# Surrogate-model predictions for known or invented materials (not first-principles results)

Compound & Symmetry & Theory & Total DOS at the Fermi energy [per eV per atom] \\
\hline
TiHf2Fe5 & I4/mmm, tetragonal & ML-r2SCAN meta-GGA & 0.71 \\